These calculated values have been blurred a little, so none is exact.

Question: For WSe2/TiNBr bilayer (remark: unreliable, as it has next to no gap), what is the electron barrier from TiNBr into WSe2 in approximate r2SCAN+rVV10 with HSE06 band edges? Answer: about 1.55 eV.
For In2Se3-oct/TeO2 bilayer, we find the approximate r2SCAN+rVV10 with HSE06 band edges electron barrier from TeO2 into In2Se3-oct to be -2.71 eV.
Approximate r2SCAN+rVV10 with HSE06 band edges puts the electron barrier from SnS into SnSe2 for SnSe2/SnS bilayer (remark: unreliable, as it has next to no gap) at -1.30 eV.
The entry for MoSSe/GaGeTe bilayer records the approximate r2SCAN+rVV10 with HSE06 band edges electron barrier from GaGeTe into MoSSe as about 0.18 eV.
This section concerns Bi2Te3/GeH bilayer, whose electron barrier from GeH into Bi2Te3 in approximate r2SCAN+rVV10 with HSE06 band edges is about -1.07 eV.
For the electron barrier from WSi2N4 into Sb2Te3 for Sb2Te3/WSi2N4 bilayer, the approximate r2SCAN+rVV10 with HSE06 band edges value is about -1.4 eV.
Approximate r2SCAN+rVV10 with HSE06 band edges | ZrSeS/PtTeSe bilayer | electron barrier from PtTeSe into ZrSeS | about -0.40 eV
In approximate r2SCAN+rVV10 with HSE06 band edges, the electron barrier from Bi2Te3 into MoO3 associated with MoO3 on Bi2Te3 (remark: unreliable, as it has next to no gap) is about -0.67 eV.
What does approximate r2SCAN+rVV10 with HSE06 band edges give for the electron barrier from Mo0.25W0.75Te2 into PtTe2 of PtTe2/MoxW1−xTe2 (x = 0.25) bilayer? -0.45 eV.
The approximate r2SCAN+rVV10 with HSE06 band edges data give the electron barrier from Bi2Te2S into SnS for SnS on Bi2Te2S as about 2.46 eV.
Checked the approximate r2SCAN+rVV10 with HSE06 band edges electron barrier from ZrSSe into Mo0.75W0.25Se2 for MoxW1−xSe2 (x = 0.75)/ZrSSe bilayer and got 1.68 eV.
For the electron barrier from In2Se3-oct into CdCl2 of CdCl2/In2Se3-oct bilayer, approximate r2SCAN+rVV10 with HSE06 band edges yields 1.65 eV.
Modelling SnS/BiITe bilayer with approximate r2SCAN+rVV10 with HSE06 band edges, one finds that the electron barrier from BiITe into SnS is about 1.54 eV.
Within the approximate r2SCAN+rVV10 with HSE06 band edges approximation, the electron barrier from HfS2 into SnS2 for SnS2 on HfS2 takes the value about 0.02 eV.
For YOBr on HfS2, the approximate r2SCAN+rVV10 with HSE06 band edges electron barrier from HfS2 into YOBr is about 2.80 eV.
If you need the electron barrier from ZrSeS into MoSeS for MoSeS on ZrSeS, approximate r2SCAN+rVV10 with HSE06 band edges gives about 0.97 eV.
This section concerns LaOCl/PbI2 bilayer, whose electron barrier from PbI2 into LaOCl in approximate r2SCAN+rVV10 with HSE06 band edges is 1.99 eV.
The approximate r2SCAN+rVV10 with HSE06 band edges electron barrier from Mo0.5W0.5Te2 into In2Se3-tet for In2Se3-tet/MoxW1−xTe2 (x = 0.5) bilayer is about -0.02 eV.
